SrScLiS3 features an ML-estimated band gap energy of 3.2 electron volts.